# Values estimated by a neural network (not calculations)

According to ML-r2SCAN, amorphous Hf83Zr13Ta4 oxide (remark: a learned potential made the glass) has a low-frequency dielectric constant of 20.0. According to ML-r2SCAN, 38.9Ga2O3–61.1SnO2 glass (mol%) (remark: a learned potential made the glass) has a low-frequency dielectric constant of 13.2. According to ML-r2SCAN, amorphous Zn81Mg19 oxide (remark: a learned potential made the glass) has a low-frequency dielectric constant of 11.4. According to ML-r2SCAN, amorphous Ga42In30Zn28 oxide (remark: a learned potential made the glass) has a low-frequency dielectric constant of 13.4. According to ML-r2SCAN, Al0.55Si0.23Hf0.22O0.69N0.69 glass (remark: a learned potential made the glass) has a low-frequency dielectric constant of 11.9. At the ML-r2SCAN level, 27.6Al2O3–38.2ZrO2–30.3GeO2–3.9P2O5 glass (mol%) (remark: a learned potential made the glass) shows a low-frequency dielectric constant of 11.4. According to ML-r2SCAN, amorphous Al61Ta39 oxide (remark: a learned potential made the glass) has a low-frequency dielectric constant of 11.8. At the ML-r2SCAN level, amorphous Ta86Si14 oxide (remark: a learned potential made the glass) shows a low-frequency dielectric constant of 15.6. At the ML-r2SCAN level, Si0.85La0.15O1.086N0.559 glass (remark: a learned potential made the glass) shows a low-frequency dielectric constant of 8.5. According to ML-r2SCAN, La0.41Al0.3Hf0.29O0.536N0.74 glass (remark: a learned potential made the glass) has a low-frequency dielectric constant of 21.7. At the ML-r2SCAN level, Si0.57Al0.23Y0.2O1.007N0.519 glass (remark: a learned potential made the glass) shows a low-frequency dielectric constant of 9.5. At the ML-r2SCAN level, 76.5GeO2–12.3Ta2O5–11.1Nb2O5 glass (mol%) (remark: a learned potential made the glass) shows a low-frequency dielectric constant of 9.7.